# Neural-network predictions for known or invented materials (not calculations)

When Ni2FeWO6 (P1) is calculated with ML-r2SCAN+U and HSE06, the ε_∞ is 5.2.